Q: What does ML-r2SCAN with HSE06 band edges give for the interface between PtAl₂ and c-BN(110) (remark: this method failed a lab check)?
A: The electron Schottky barrier is 2.65 eV.

Q: What does ML-r2SCAN with HSE06 band edges give for the interface between LaZn and F-terminated diamond(001) (remark: this method failed a lab check)?
A: The electron Schottky barrier is 0.31 eV.

Q: What does ML-r2SCAN with HSE06 band edges give for the interface between IrGa and AlN(0001) (remark: this method failed a lab check)?
A: The electron Schottky barrier is 2.79 eV.

Task: estimate the ML-r2SCAN with HSE06 band edges result for the interface between Y₅Si₃ and β-Ga₂O₃(2̄01) (remark: this method failed a lab check).
Answer: electron Schottky barrier -0.25 eV

Q: What does ML-r2SCAN with HSE06 band edges give for Sr on diamond(110) (remark: this method failed a lab check)?
A: The electron Schottky barrier is 3.87 eV.

Task: estimate the ML-r2SCAN with HSE06 band edges result for the interface between LaRh₃ and CdSe(0001̄) (remark: this method failed a lab check).
Answer: electron Schottky barrier -0.24 eV

Task: estimate the ML-r2SCAN with HSE06 band edges result for the interface between Pd₃Pb and H-terminated diamond(001) (remark: this method failed a lab check).
Answer: electron Schottky barrier 4.85 eV

Q: What does ML-r2SCAN with HSE06 band edges give for Mo3Si on GaSb(001) (remark: this method failed a lab check)?
A: The electron Schottky barrier is 0.42 eV.

Task: estimate the ML-r2SCAN with HSE06 band edges result for Hf4CuSi4 on Si(111), with segregated W (remark: this method failed a lab check).
Answer: electron Schottky barrier 0.36 eV

Task: estimate the ML-r2SCAN with HSE06 band edges result for the interface between ScRu and AlGaN₂(0001̄) (remark: this method failed a lab check).
Answer: electron Schottky barrier 1.61 eV

Task: estimate the ML-r2SCAN with HSE06 band edges result for the interface between ScNi₂ and Si(001), with interfacial Sn (remark: this method failed a lab check).
Answer: electron Schottky barrier 0.34 eV

Q: What does ML-r2SCAN with HSE06 band edges give for the interface between YCu₂ and CdS(0001) (remark: this method failed a lab check)?
A: The electron Schottky barrier is -0.37 eV.

Task: estimate the ML-r2SCAN with HSE06 band edges result for Ag on α-Ga2O3(11-20) (remark: this method failed a lab check).
Answer: electron Schottky barrier 1.02 eV

Q: What does ML-r2SCAN with HSE06 band edges give for the interface between Zr₃Si₂ and CdS(0001) (remark: this method failed a lab check)?
A: The electron Schottky barrier is -0.33 eV.

Q: What does ML-r2SCAN with HSE06 band edges give for the interface between Ca and AlGaN₂(0001) (remark: this method failed a lab check)?
A: The electron Schottky barrier is 0.92 eV.

Q: What does ML-r2SCAN with HSE06 band edges give for the interface between HfW₂ and Ge(110) (remark: this method failed a lab check)?
A: The electron Schottky barrier is 0.47 eV.

Task: estimate the ML-r2SCAN with HSE06 band edges result for the interface between TiOs and ZnO(0001) (remark: this method failed a lab check).
Answer: electron Schottky barrier -0.76 eV

Task: estimate the ML-r2SCAN with HSE06 band edges result for the interface between ZrZn and CdTe(001) (remark: this method failed a lab check).
Answer: electron Schottky barrier 0.41 eV

Task: estimate the ML-r2SCAN with HSE06 band edges result for the interface between Ca and GaN(0001) (remark: this method failed a lab check).
Answer: electron Schottky barrier 0.73 eV

Task: estimate the ML-r2SCAN with HSE06 band edges result for the interface between RuO₂ and AlGaN₂(0001) (remark: this method failed a lab check).
Answer: electron Schottky barrier 1.94 eV

Q: What does ML-r2SCAN with HSE06 band edges give for the interface between PdZn and GaN(101̄0) (remark: this method failed a lab check)?
A: The electron Schottky barrier is 1.39 eV.

Q: What does ML-r2SCAN with HSE06 band edges give for IrO2 on Si(001), with segregated Pt (remark: this method failed a lab check)?
A: The electron Schottky barrier is 0.62 eV.

Q: What does ML-r2SCAN with HSE06 band edges give for the interface between TiIr₃ and Si(001), with interfacial Zr (remark: this method failed a lab check)?
A: The electron Schottky barrier is 0.54 eV.

Q: What does ML-r2SCAN with HSE06 band edges give for PdH on AlN(10-10) (remark: this method failed a lab check)?
A: The electron Schottky barrier is 2.95 eV.